ML-r2SCAN predicts that Al2O3 with an Ir3Ni metal gate (remark: a learned potential made the glass) has an unrelaxed Wad of 1.50 J/m².
ML-r2SCAN+rVV10 gives monolayer BiOCl on IrO2(110) a work per unit area to rigidly separate the interface of 0.82 J/m².
ML-HSE06 + spin-orbit coupling predicts that In0.25Ga0.75N/ZnO on Mg0.25Zn0.75O(0001) (remark: this method failed a lab check) has a barrier height for electrons going from the first layer to the second layer of 0.29 eV.
ML-HSE06 gives Hf1 La1 N2 Nb1 O4 Sr1 (space group Pc, no. 7) a high-frequency dielectric constant ε∞ of 5.68.
ML-r2SCAN gives the (11-20) surface of Gd3Pd4 (space group R-3) a WF of 3.53 eV.
ML-r2SCAN+rVV10 gives the Co(0001)–ZnO(10−10) interface (remark: this method failed a lab check) a work of separation (WoS) of 1.82 J/m².
ML-r2SCAN+rVV10 gives the (001) facet of S1 Se2 Ta7 (space group P4/nmm, no. 129) a γ_surf of 0.28 J/m².
ML-r2SCAN predicts that Au2 Co3 Mg2 Sn2 Ti1 (space group Cmc2_1, no. 36) has a bulk resistivity at room temperature of 54 μΩ cm.
ML-r2SCAN, quasi-harmonic to first order predicts that YZn11 intermetallic (space group Pm-3m, no. 221) has an average linear CTE at room temperature (r2SCAN) of 17.9 ppm/°C.
ML-r2SCAN gives SrAlF5 (strontium aluminum fluoride) (space group P2_1/c, no. 14) an electron effective mass of 0.55 m₀.
ML-r2SCAN gives Ti5Si4 (titanium silicide) (space group P2_1/c, no. 14) (remark: without LO-TO splitting) a highest phonon wavenumber at q = 0 (without LO–TO splitting) of 476 cm-1.
ML-PBEsol + spin-orbit coupling predicts that Yb3ZnCo5Rh5 intermetallic (space group Pnma, no. 62) has a bulk resistivity at room temperature of 44.3 μΩ cm.